Learned estimates of DFT results for materials that may not exist:

Task: estimate the ML-r2SCAN result for Sn2FeS3 (No. 59).
Answer: bulk modulus 26.4 GPa

Task: estimate the ML-r2SCAN+U result for FeNb2O7 (No. 6).
Answer: formation energy -2.37 eV per atom

Task: estimate the ML-r2SCAN+rVV10 with HSE06 band edges result for the TaN(10-10) (P-62m)/AlGaN2(100) [wurtzite (11-20)] interface (remark: this method failed a lab check).
Answer: electron barrier 1.69 eV

Task: estimate the ML-HSEsol result for Ba3CaSc2Ta2O12 (Pn-3m).
Answer: electronic permittivity 4.22

Q: What does ML-r2SCAN give for a dilute Se impurity in elemental silver (Ag) (No. 194)?
A: The heat of solution from its element is 0.10 eV.

Task: estimate the ML-r2SCAN result for the S_Ge–Ge_S double antisite in Ca2GeS4 (No. 4) (charge: 0).
Answer: energy to exchange two nearby atoms 4.83 eV

Q: What does ML-r2SCAN and r2SCAN+rVV10 give for Cs2GeB4S9 (No. 5)?
A: The static dielectric constant is 6.40.

Q: What does ML-HSE06 give for Tl4ZnI6 (No. 128)?
A: The predicted band gap is 2.73 eV.

Q: What does ML-r2SCAN give for the (110) face of Ca3Al2Si3O12 garnet?
A: The ionization energy is 5.95 eV.

Task: estimate the ML-r2SCAN result for Rb2YNpO6 (Fm-3m).
Answer: static dielectric constant 16.7

Task: estimate the ML-r2SCAN result for a neutral Nb vacancy in Nb2C (P-31m) (Nb-rich).
Answer: formation energy 4.85 eV

Q: What does ML-r2SCAN+rVV10 give for FrRb6Sn3HPd4S12 (No. 6) (temperature: 300)?
A: The mean lattice thermal conductivity with one isotope of each element at 300 K by the Boltzmann equation in r2SCAN is 0.47 W/(m K).

Task: estimate the ML-r2SCAN result for amorphous SiO2/HfO2 with an oxide layer of 50% In and 50% Na (remark: a learned potential made the glass; this method failed a lab check; the HfO2 is largely crystalline).
Answer: threshold shift -0.976 V

Task: estimate the ML-r2SCAN+rVV10 result for glassy Ta15Sb13Se72 (at.%) (remark: a learned potential made the glass).
Answer: formation energy -0.42 eV/atom

Q: What does ML-r2SCAN with HSE06's shift give for glassy (SiO2)0.896(P2O5)0.042(ZnO)0.062 (remark: a learned potential made the glass; this method failed a lab check)?
A: The predicted Tauc gap is 6.76 eV.

Q: What does ML-r2SCAN+U and HSE06 give for Mg3FeSi4O12 (No. 148)?
A: The electronic permittivity is 2.98.